Formula & Symmetry & Method & Predicted band-gap energy [eV] \\
\hline
RhNi9V2 & P4/mmm, no. 123 & ML-r2SCAN & 0.00 \\
Sc2SnO5 & P2/c, no. 13 & ML-r2SCAN+U+rVV10 & 4.08 \\
K2AgBiI6 & Fm-3m & ML-r2SCAN & 1.54 \\
CaPtAl2As & I4mm & ML-r2SCAN & 0.00 \\